Machine-learning estimates, not calculations

- 4H-silicon carbide, As_Si–Co_C complex: estimated HSE06 (remark: shallow levels aren't counted) (0/+1) donor level above the valence band 1.3 eV